Surrogate-model predictions

[estimated HSE] rutile TiO2 [P42/mnm], La on Ti's site next to interstitial Cu (remark: shallow levels aren't counted): charge-state transition level (+2/+3) referenced to the VBM = 0.25 eV
[ML-HSE] 4H-SiC, complex of a silver dopant on a carbon site and fluorine in an interstitial position (remark: shallow levels aren't counted): charge-state transition level (0/+1) referenced to the VBM = 1.07 eV
[estimated HSE] monoclinic ZrO2, complex of a silver dopant on a zirconium site and chromium in an interstitial position (remark: shallow levels aren't counted): charge-state transition level (+1/+2) referenced to the VBM = 0.9 eV
[ML-HSE] diamond cubic Si [Fd-3m], Al on Si's site next to Pd on Si's site (remark: shallow levels aren't counted): charge-state transition level (0/+1) referenced to the VBM = 0.38 eV